Calculated results with some random noise added

At the approximate HSE level, Se on P's site next to Zn on In's site in zinc-blende InP (F-43m) shows an E_bind for neutral defects (positive means attraction) of 2.21 eV.
According to approximate r²SCAN, Zr migration by the interstitial mechanism in BN (P63/mmc) (hexagonal, charge +2, unpaired electrons: 2) has a migration barrier within the (0 0 1) plane of 0.94 eV.
According to approximate HSE, the N–Li complex (N(O)–Li(i)) in monoclinic hafnium oxide (P2_1/c) (remark: N_O–Li_i(+6) may not be converged; N_O–Li_i(+5) may not be converged) has a (5+/6+) charge transition level above the VBM of 0.63 eV.
At the approximate HSE level, O on As's site next to Si on Al's site in zinc-blende AlAs (F-43m) shows an E_bind for neutral defects (positive means attraction) of 1.25 eV.
At the approximate HSE level, S on C's site next to Si on C's site in C (Fd-3m) shows an E_bind for (S(C)–Si(C)) (q = -1) formed from S(C) (q = -1) + Si(C) (q = 0) (positive means attraction) of 0.25 eV.
According to approximate r²SCAN, interstitial He diffusion in cubic titanium carbide (Fm-3m) (rock-salt) has a three-dimensional migration energy of 0.32 eV.
According to approximate HSE, the B–Sc complex (B(Mg)–Sc(Mg)) in magnesium oxide has an E_bind for (B(Mg)–Sc(Mg)) (q = -1) formed from B(Mg) (q = -1) + Sc(Mg) (q = 0) (positive means attraction) of 1.39 eV.
At the approximate HSE level, the vacancy–H complex (V(O)–H(i)) in rhombohedral perovskite lanthanum aluminate (remark: the atom fills the vacancy) shows an E_bind for neutral defects (positive means attraction) of 3.4 eV.